ML estimates for real and hypothetical materials:

tetragonal Cu4Pd3 in I4/mmm by ML-LDA -> shear modulus G 62 GPa
NaNbO3/SrTiO3 on a (001) AgNbO3 substrate by an ML model of a dielectric-dependent hybrid + SOC (remark: this method failed a lab check) -> E_c(SrTiO3) - E_c(NaNbO3) 0.36 eV
tetragonal LiAl5Te8 in P-42m, antisite lithium on the tellurium sublattice (LiTe), defect formation energy minimized over growth conditions by ML-r²SCAN+rVV10 with HSE06 band edges (remark: further charges may be stable) -> ΔH_f (E_F = E_VBM + E_g/2) 1.79 eV
PtTl electrode on a-HfSiO4 by ML-r2SCAN (remark: a learned potential made the glass) -> unrelaxed W_sep 0.27 J m⁻²
trigonal Au4IrTi in P31c by ML-HSE06 -> estimated E_g 0.00 eV
tetragonal La2Pd2O5(100)/rhombohedral GeSb2Te4(0001) by ML-r²SCAN+rVV10 with HSE06 band edges -> E_v(La2Pd2O5) - E_v(GeSb2Te4) -1.43 eV
CuAs2O4 in Pbcm by ML-HSE06 -> ion-clamped dielectric constant 3.71
rhombohedral Ba3TiMoO8 in R3m, Ba–Ti antisite pair, charge: 0 by ML-r2SCAN -> formation energy of a close antisite pair 4.37 eV
cubic Mo (molybdenum) in Im-3m, dilute limit of Se doping by ML-r2SCAN -> enthalpy of dissolution of the solute from its elemental form 1.50 eV
tetragonal BeMn2F6 in I41/acd by ML-r²SCAN+U and HSE06 -> total (electronic + ionic) dielectric constant 6.7
AgMg(110) deposited on Sr-terminated SrHfO3(010) (orthorhombic perovskite type) by ML-r²SCAN+rVV10 (remark: this method failed a lab check) -> reversible work per unit area to separate the interface into two free surfaces 0.85 J m⁻²
Ru(0001) deposited on Mo-terminated MoC(0001) (tungsten carbide type) by ML-r²SCAN+rVV10 (remark: this method failed a lab check) -> reversible work per unit area to separate the interface into two free surfaces 5.63 J m⁻²
Fr2Na3ZnCo4F24 in C2 by ML-HSE06 -> estimated E_g 2.50 eV
monoclinic Ti3Tl3V4MoF26 in C2/c by ML-r²SCAN+U -> effective mass of holes 23.2 m₀
Zn2Cd2Hg2Se3S3 in P-1 by ML-r²SCAN+rVV10 -> CBM effective mass 0.111 m₀
amorphous Ge8Te53Se39 by ML-r2SCAN (remark: a learned potential made the glass) -> zero-frequency dielectric constant 22.8
TiIr on GaN(10-10) by ML-r²SCAN with HSE06 band edges (remark: this method failed a lab check) -> φ_Bn 0.67 eV
P41212 SiO2(101) on Pmn21 Cu2CdGeS4(010) by ML-r²SCAN+rVV10 with HSE06 band edges -> E_v(SiO2) - E_v(Cu2CdGeS4) -3.23 eV
triclinic Sc2Zn14Se10S7 in P-1 by ML-r²SCAN+rVV10 -> CBM effective mass 0.80 m₀
Ag0.5K0.5SbO3/BaSnO3 on a (001) KTaO3 substrate by an ML model of a dielectric-dependent hybrid + SOC (remark: this method failed a lab check) -> E_v(K0.5Ag0.5SbO3) - E_v(BaSnO3) 0.97 eV
monoclinic KAsO2F2 in P21/m by ML-r2SCAN -> effective mass of holes 6.4 m₀
tetragonal Y2Dy4C3O3 in P-4m2 by ML-r2SCAN -> formation energy per atom -2.02 eV per atom
triclinic Ga3BN4 in P1, manganese at the boron position (MnB) by ML-r²SCAN with HSE06 band edges (remark: further charges may be stable) -> acceptor ionization energy (−1/0) 2.06 eV
monoclinic Ca7CuNi12O32 in Cm by ML-HSE06 -> ion-clamped dielectric constant 5.73
melt-quenched amorphous Ge10Sb31Se42S17 by ML-r²SCAN+rVV10 (remark: a learned potential made the glass) -> density 4.68 g cm⁻³
In0.6875Al0.0625Ga0.25As0.6875P0.3125/In0.3125Al0.6875As0.375Sb0.625 on a (001) InAs0.75P0.25 substrate by ML-HSE06 + SOC (remark: this method failed a lab check) -> E_v(In0.6875Al0.0625Ga0.25As0.6875P0.3125) - E_v(In0.3125Al0.6875As0.375Sb0.625) -0.25 eV
melt-quenched amorphous Ge15As34Te25Se26 by ML-r2SCAN (remark: a learned potential made the glass) -> zero-frequency dielectric constant 14.7
Zn0.625Mg0.375Te/InAs0.75P0.1875Sb0.0625 on InP(001) by ML-HSE06 + SOC (remark: this method failed a lab check) -> E_v(Zn0.625Mg0.375Te) - E_v(InAs0.75P0.1875Sb0.0625) -0.24 eV
cubic YSe(100)/cubic BaMoO3(100) by ML-r²SCAN+rVV10 (remark: this method failed a lab check) -> work per unit area to separate the interface into two free surfaces 1.79 J m⁻²
monoclinic Sr3Sb2O7 in P21 by ML-r2SCAN -> formation energy per atom -2.37 eV per atom
HfGe2 on c-BN(001) by ML-r2SCAN -> energy per unit interface area 2.48 J m⁻²
c-BN(110) contacted by Nb3Ga2 by ML-r2SCAN -> energy per unit interface area 3.92 J m⁻²